## CsLi2U3V3O18 (space group P21/c)
ML-DFT (r2SCAN) results
effective mass of a hole (m*_h): 8.9 mₑ